Please note that all values here are machine-learned estimates of the indicated method's results, not actual calculations or measurements. Some random noise has been added.

The defect-pair binding energy obtained with ML-HSE06 for O at an interstitial site and interstitial Cr on neighbouring sites in SiGe, ordered as zinc blende (the real alloy is random) (remark: all defects neutral) is 0.3 eV.
Going by ML-r2SCAN, the segregation energy (negative when the best interface site is more stable than a site inside the semiconductor) for one vanadium atom in an interstitial position at the interface between PdGa and Si(110) (remark: an idealized interface) should be -1.43 eV.
ML-HSE06 predicts the pair stabilization energy (energy saved by combining two neutral defects into a neutral complex) for P on the O sublattice paired with one Cu atom in an interstitial position at nearest-neighbour distance in Ga2O3 (C2/m) to be 1.43 eV.
Applied to a substitutional Bi atom located at the Si(001)/YIr (relaxed from COD 1523282) boundary (remark: an idealized interface), ML-r2SCAN gives the interface segregation energy (referenced to the dopant inside the semiconductor, negative if the best interface site attracts it) as about -1.5 eV.
Result for a defect pair in zinc-blende ZnS with an extra C atom between lattice sites next to one vanadium atom in place of a host Zn atom, ML-HSE06 level, neutral binding energy (referenced to the two isolated neutral defects, positive if pairing is favoured): 4.5 eV.
The ML-r2SCAN functional places the impurity-modified work of separation for the RuAl(110)/CaF2(110) (fluorite structure) junction incorporating 2/3 ML of C (remark: not checked against measurements) at about 0.4 J/m2.
Property: binding energy; system: C on the Si sublattice directly beside one Se atom in place of a host O atom in hafnon, HfSiO4 (remark: all defects neutral); ML-HSE06 value: 1.66 eV.
For one Pt atom in place of a host Si atom in the first coordination shell of an interstitial O atom in SiGe, ordered as zinc blende (the real alloy is random), the complex binding energy (sum of the two neutral formation energies minus that of the neutral pair) at the ML-HSE06 level of theory is about 0.56 eV.
Going by ML-r2SCAN, the segregation energy (negative when the best interface site is more stable than a site inside the semiconductor) for interstitial vanadium at the boundary between Ge(111) and a film of PtPb4 (relaxed from COD 1539051) (remark: an idealized interface) should be about -1.8 eV.
